Values estimated by a neural network for possibly hypothetical materials (not first-principles results):

[ML-r²SCAN+rVV10] Cs₅TcSe₄F₂ (P2): m_e*[001] = 5 m_e
[ML-r²SCAN] Mg₂Tl₆Zn₃InNi₂ (P3m1): ε″ (interband, 1.5 eV) = 37
[ML-r²SCAN+rVV10 and r²SCAN] ordered BaSr₀.₅Ca₀.₅MgTe₂S (P2₁/c): wavenumber of the most intense infrared band = 272 1/cm
[ML-DD-r²SCANH with spin-orbit coupling] Al₂Ge₂O₇ (Fd3̄m): E_g^dir − E_g (DD-r2SCANH) = 0.01 eV
[ML-r²SCAN+rVV10] Mg₇Bi₅ (C2/m): smallest principal plasma frequency = 1.1 eV
[ML-r²SCAN] Ca₂₂SnGe₈O₇ (I4/m): average energy of the polar longitudinal-optic modes = 30 meV
[ML-r²SCAN] Ti₅Nb₁₆Ga₃Ir₁₈ (P3̄c1): crystal density = 14 g cm⁻³
[ML-r²SCAN] Cr2FeRuB2 (R3m): product of resistivity and electron mean free path along the most favourable axis = 17 ×10⁻¹⁶ Ω m²
[ML-r²SCAN] In(OH)3 (P1): refractive index n = 1.8
[ML-r²SCAN] ordered CaBe₃Se₃.₅S₀.₅ (C2), absolute temperature 300 K: 50% quantile of the κ_L-weighted phonon frequency distribution = 51 1/cm
[ML-r²SCAN] Sr₂IrPdAs₂O₂ (Amm2): reflectivity (650 nm) = 31 %
[ML-r²SCAN] SmAuPb (P6₃/mmc) (remark: 4f levels left out): predicted E_g^SOC = 0.0 eV
[ML-r²SCAN] HgAl4As4Se (R3m): ⟨ω_ph⟩ = 212 1/cm
[ML-r²SCAN] La₃Mg₅Sn₂₀Rh₂ (P4/mbm): ε″ (interband, 5 eV) = 5.4
[ML-r²SCAN+rVV10] Sb(0001) on LaOBr(001) (matlockite structure): film–substrate separation = 3.4 angstrom
[ML-r²SCAN] Ni₄Zn₃Al (P4/mmm): daylight transmittance of a 10 nm film = 38 %